ML-r²SCAN+rVV10 gives Y(0001) on TaC(110) (rock salt structure) (remark: this method failed a lab check) a Young contact angle θ_Y of 0 degrees.
ML-r2SCAN gives orthorhombic Ni2Ge in Pnma, orthorhombic a product of resistivity and electron mean free path along the least favourable axis of 15 ×10⁻¹⁶ Ω m².